Provenance: each value below was estimated by a machine-learned model emulating the named method, and none was calculated or measured. Some random noise has been added.

The ML-DFT (r2SCAN) data give the energy of segregation (dopant at the optimal interface site minus dopant in the semiconductor) for a single Be atom replacing Si where Y3Ge5 meets Si(111) (remark: an idealized interface) as about -1.0 eV.
This section concerns Bi on a host lattice site sitting between the Sn film and the Ge(111) surface (remark: an idealized interface), whose segregation energy (dopant energy at the best interface site minus that inside the semiconductor) in ML-DFT (r2SCAN) is -1.7 eV.
Method: ML-DFT (r2SCAN); property: interfacial dopant segregation energy; structure: the Mn_i defect located at the Si(111)/VN boundary (remark: an idealized interface); value: -0.81 eV.
The ML-DFT (r2SCAN) bulk-to-interface segregation energy for the F_i defect at an interface site in the PtGe2/Ge(100) stack (remark: an idealized interface) is -1.2 eV.
The value we adopt for the ML-DFT (r2SCAN) best-site segregation energy (interface minus semiconductor interior) of an interface between Sc5Pb3 and Ge(100) containing Si on a host lattice site (remark: an idealized interface) is -0.39 eV.
Estimated interface segregation energy (lowest-energy interface site minus semiconductor bulk site) for a substitutional Ge atom at the interface of Si(100) with an overlayer of Rh2Ge (remark: an idealized interface) (ML-DFT (r2SCAN)): -0.3 eV.
Here the interfacial segregation energy (energy at the preferred interface site, taking the semiconductor interior as zero) for the B interstitial placed at the Sc2Sb-on-SiGe(100) interface (remark: an idealized interface) is given by ML-DFT (r2SCAN) as -3.6 eV.
System: substitutional Zn on the Si site at the plane of contact between Nb3Pt (relaxed from COD 1538015) and Si(100) (remark: an idealized interface); functional: ML-DFT (r2SCAN); interfacial segregation energy (energy at the preferred interface site, taking the semiconductor interior as zero): -1.71 eV.
What does ML-DFT (r2SCAN) give for the dopant segregation energy of an interstitial F atom at the interface that Si(100) forms with CaPb3 (remark: an idealized interface)? -3.4 eV.
Note on the N-on-Si substitution in the interfacial region of NbC (rock salt)/Si(100) (remark: an idealized interface): solute segregation energy (energy with the dopant at its preferred interface site less that with it in the semiconductor) with ML-DFT (r2SCAN) is about -2.4 eV.
The predicted segregation energy (minimum dopant energy over interface sites minus its energy within the semiconductor) for an interstitial vanadium atom in the interfacial region of VNi2/Ge(100) (remark: an idealized interface), using ML-DFT (r2SCAN), is -2.45 eV.
In this work, the bulk-to-interface segregation energy for Al on the Si sublattice at the boundary between Si(111) and a film of VCoSi (remark: an idealized interface) at the ML-DFT (r2SCAN) level is -1.34 eV.
Using ML-DFT (r2SCAN), we find that the dopant segregation energy (positive if the dopant prefers the semiconductor interior to every interface site) for an interface between Ta3Sn and Si(111) containing Se substituting for Si (remark: an idealized interface) is about -2.55 eV.
If ML-DFT (r2SCAN) is used for the Tm0.9Zn0.1O1.45/Ge(100) heterointerface hosting substitutional B (remark: an idealized interface; a learned potential made the glass), the resulting minimum segregation energy (interface minus semiconductor interior, at the most favourable site) is about -4.0 eV.
This section concerns Cu at an interstitial site where La3Se4 (relaxed from COD 1537932) meets Ge(100) (remark: an idealized interface), whose interfacial segregation energy (energy at the preferred interface site, taking the semiconductor interior as zero) in ML-DFT (r2SCAN) is -1.2 eV.
